Machine-learning estimates, not calculations

When Im-3m Cs(100) on P-3m1 TiS2(0001) is calculated with surrogate r²SCAN+rVV10 (remark: this method failed a lab check: work of separation), the interface separation energy is 0.91 J m-2.